Nb6Al3SnPt4Au7 in P3m1; ML-r2SCAN meta-GGA; resistivity times mean free path: 35 ×10⁻¹⁶ Ω m²
ZrZn12 in I4/mmm; ML-r2SCAN meta-GGA; resistivity times mean free path: 17 ×10⁻¹⁶ Ω m²
intermetallic La$_2$PdCuSn$_4$ in Amm2; ML-r2SCAN meta-GGA; resistivity times mean free path: 29 ×10⁻¹⁶ Ω m²
intermetallic CaMg$_2$Rh$_2$ in I4/mmm; ML-r2SCAN meta-GGA; resistivity times mean free path: 19 ×10⁻¹⁶ Ω m²
intermetallic Sr$_4$Ir$_3$Ag in Pm; ML-r2SCAN meta-GGA; resistivity times mean free path: 55 ×10⁻¹⁶ Ω m²
Hf2Ti2AsC2 in Cmcm; ML-r2SCAN meta-GGA; resistivity times mean free path: 22 ×10⁻¹⁶ Ω m²
gallium bismuth rhodium nitride (Ga$_4$Bi$_6$Rh$_3$N$_6$) in C2/m; ML-r2SCAN meta-GGA; resistivity times mean free path: 42 ×10⁻¹⁶ Ω m²
intermetallic ZrRhPtAu in Pmmm; ML-r2SCAN meta-GGA; resistivity times mean free path: 51 ×10⁻¹⁶ Ω m²
intermetallic SrIn$_2$Ga$_5$ in Immm; ML-r2SCAN meta-GGA; resistivity times mean free path: 16 ×10⁻¹⁶ Ω m²
intermetallic Fr$_2$Au in P-3m1; ML-r2SCAN+rVV10; resistivity times mean free path: 35 ×10⁻¹⁶ Ω m²
palladium indium titanium telluride (PdInTiTe$_3$) in P2$_1$/m; ML-r2SCAN+rVV10; resistivity times mean free path: 40 ×10⁻¹⁶ Ω m²
Cr2SnN in R3m; ML-r2SCAN meta-GGA; resistivity times mean free path: 22 ×10⁻¹⁶ Ω m²
scandium indium zirconium selenide (Sc$_3$In$_3$ZrSe$_8$) in Cm; ML-r2SCAN+rVV10; resistivity times mean free path: 656 ×10⁻¹⁶ Ω m²
Sr6BiS5 in C2/m; ML-r2SCAN+rVV10; resistivity times mean free path: 61 ×10⁻¹⁶ Ω m²
TeHgIn$_3$ in I4mm; ML-r2SCAN meta-GGA; resistivity times mean free path: 21 ×10⁻¹⁶ Ω m²
intermetallic Zr$_4$NbZn$_5$ in P4/mmm; ML-r2SCAN meta-GGA; resistivity times mean free path: 47 ×10⁻¹⁶ Ω m²
intermetallic LaPtGa in I4$_1$md; ML-r2SCAN meta-GGA; resistivity times mean free path: 26 ×10⁻¹⁶ Ω m²
intermetallic FePdNbCu in P4mm; ML-r2SCAN meta-GGA; resistivity times mean free path: 15 ×10⁻¹⁶ Ω m²
K$_3$Sr$_2$In$_{19}$Sb$_3$Pt$_7$ in P4/mmm; ML-r2SCAN meta-GGA; resistivity times mean free path: 28 ×10⁻¹⁶ Ω m²
CrFe2Rh5 in Pbam; ML-r2SCAN meta-GGA; resistivity times mean free path: 13 ×10⁻¹⁶ Ω m²
Sr3Hf12Ti3N5 in P4/mmm; ML-r2SCAN meta-GGA; resistivity times mean free path: 27 ×10⁻¹⁶ Ω m²
La2Co2Nb in C2/c; ML-r2SCAN meta-GGA; resistivity times mean free path: 23 ×10⁻¹⁶ Ω m²
strontium calcium gold silicide (SrCaAuSi$_3$) in Fmmm; ML-r2SCAN meta-GGA; resistivity times mean free path: 70 ×10⁻¹⁶ Ω m²
intermetallic Th$_2$OsAl$_3$ in P6$_3$/mmc; ML-r2SCAN meta-GGA; resistivity times mean free path: 21 ×10⁻¹⁶ Ω m²
yttrium niobium copper germanide (Y$_4$Nb$_2$Cu$_2$Ge$_3$) in Immm; ML-r2SCAN meta-GGA; resistivity times mean free path: 25 ×10⁻¹⁶ Ω m²
Sr2Pt4ZnGe3 in P-4m2; ML-r2SCAN meta-GGA; resistivity times mean free path: 14 ×10⁻¹⁶ Ω m²
Sr7Al10 in R-3m; ML-r2SCAN meta-GGA; resistivity times mean free path: 45 ×10⁻¹⁶ Ω m²
lanthanum iridium telluride (La$_7$Ir$_2$Te$_2$) in Imm2; ML-r2SCAN meta-GGA; resistivity times mean free path: 47 ×10⁻¹⁶ Ω m²
intermetallic NbCoAg$_6$ in C2/m; ML-r2SCAN meta-GGA; resistivity times mean free path: 23 ×10⁻¹⁶ Ω m²
intermetallic La$_5$Al$_{12}$ in Pmmm; ML-r2SCAN meta-GGA; resistivity times mean free path: 33 ×10⁻¹⁶ Ω m²
Mn2Pd3Cu2 in C2/m; ML-r2SCAN meta-GGA; resistivity times mean free path: 17 ×10⁻¹⁶ Ω m²
intermetallic LiCuBe$_4$ in F-43m; ML-r2SCAN meta-GGA; resistivity times mean free path: 18 ×10⁻¹⁶ Ω m²